1. hexagonal Ba3Mn2ZrO9 (space group P6_3/mmc): ML-r2SCAN+U (remark: without LO-TO splitting) highest-frequency Γ mode without LO–TO splitting 784 1/cm
2. orthorhombic NaCa3SiS3 (space group Pban): ML-HSE06 hybrid DFT predicted energy band gap 1.4 eV
3. cubic GaAs (space group F-43m), Mg(Ga): ML-r2SCAN with HSE06 band edges (remark: further charges may be stable) (0/-1) thermodynamic transition level above the valence band edge 0.0 eV
4. monoclinic HfCo3NiGe6 (space group C2/m): ML-r2SCAN meta-GGA bulk modulus 156 GPa
5. hexagonal Er3CuSiS7 (space group P6_3): ML-r2SCAN+rVV10 shear modulus μ 40 GPa
6. orthorhombic RbCuSe2(013) slab (space group Pmmm): ML-r2SCAN meta-GGA electron work function 4.1 eV
7. tetragonal YHfTi2Ga16 (space group P4/mmm), migration of the gallium vacancy, path: the easiest: ML-r2SCAN on a learned potential's paths diffusion barrier 0.4 eV
8. a-Sm2S3/4H-SiC stack: ML-r2SCAN with hybrid band edges (remark: a learned potential made the glass; this method failed a lab check; 4f levels left out) conduction-edge offset (barrier for electrons) -0.3 eV
9. monoclinic Mg2OSe (space group Cm): ML-r2SCAN meta-GGA (remark: without LO-TO splitting) highest-frequency Γ mode without LO–TO splitting 549 1/cm
10. monoclinic Ba2Pt3(100) slab (space group P2): ML-RPBE RPBE adsorption energy of C 3.1 eV
11. TiPdGe/InGaP2(001) contact: ML-r2SCAN with HSE06 band edges (remark: this method failed a lab check) Schottky barrier height for electrons 0.8 eV
12. monoclinic TiPaSe4(001) slab (space group P2/m): ML-r2SCAN+D4 electron work function 5.2 eV
13. cubic Cu3TaTe4 (space group P-43m), W(Ta), at the allowed chemical potentials that minimize its formation energy: ML-r2SCAN+rVV10 with HSE06 band edges (remark: further charges may be stable) formation energy with the Fermi level at midgap 0.5 eV
14. cubic ScIn(110) slab (space group Pm-3m): ML-r2SCAN meta-GGA electron work function 3.9 eV
15. amorphous Fe71Si11B18: ML-r2SCAN meta-GGA (remark: a learned potential made the glass) density 7.0 g/cc
16. rhombohedral CdAl26P26S (space group R3m): ML-r2SCANh predicted energy band gap 2.6 eV